Neural-network predictions for materials that may not exist

Calculations on a-Ge15Sb3Te82 (at.%) with ML-r2SCAN with HSE06's shift (remark: a learned potential made the glass; this method failed a lab check) yield a predicted Tauc band gap of 0.56 eV.

Calculations on a-SiO2 covered by CaZr with ML-r²SCAN (remark: a learned potential made the glass) yield an ideal work of separation with unrelaxed surfaces of 2.83 J m-2.

Calculations on Pnma ZrPtGe(001) on P41212 SiO2(100) with ML-r2SCAN+rVV10 (remark: this method failed a lab check) yield a work of separation (WoS) of 2.68 J m-2.

Calculations on K2RbAlP2 (Ibam, No. 72) (300 K) with ML-r2SCAN+rVV10 yield a κ_L (isotopically pure) of 1.77 W/m·K.

Calculations on TaSiN2 (Pna21) with ML-r²SCAN yield a direction-averaged coefficient of linear thermal expansion (CLTE) at 300 K of 3.8 ppm/K.

With ML-r2SCAN+rVV10, we obtain for a-Hf0.53Al0.47O0.71N0.71 (remark: a learned potential made the glass) a density of 7.33 g cm⁻³.

With ML-r²SCAN, we obtain for a-HfO2 covered by Al3Ba (remark: a learned potential made the glass; this method failed a lab check) an EWF of 3.29 eV.

Calculations on Ca2GaTaO6 (P2_1/m, No. 11) with ML-r²SCAN yield a formation energy of -3.03 eV atom⁻¹.

Calculations on Ca2Na3SbO6 (C2/m, No. 12) with ML-r²SCAN (remark: without LO-TO splitting) yield an ω_max(Γ) of 585 1/cm.

With ML-r2SCAN+rVV10, we obtain for the (10-11) surface of KFe2As2 (R-3m) a surface formation energy of 0.72 J m-2.

With ML-r²SCAN, we obtain for Cd3Ir on amorphous HfO2 (remark: a learned potential made the glass; this method failed a lab check) an EWF of 3.82 eV.

Calculations on AlGa7As8 (F-43m, No. 216) with ML-r²SCAN yield a high-frequency dielectric constant of 11.1.